A fitted model's guesses for possibly hypothetical materials (not simulated directly)

We ran ML-r²SCAN on the mercury–tellurium anti-site defect pair in Hg2O4Te (space group #14) (charge: 0) and found that its site-exchange energy for two neighboring atoms is 2.27 eV. We ran ML-r2SCAN+U and HSE06 on MgO2Zn (space group #56) and found that its static ε_r is 8.4. When the (013) surface of LaSmO3 (space group P21212) is calculated with ML-r²SCAN (remark: 4f levels left out), the VBM depth below vacuum is 4.94 eV. When the 3C-SiC(110)/Ag3Sn interface is calculated with ML-r2SCAN with HSE06 band edges (remark: this method failed a lab check), the Φ_Bn is 0.60 eV.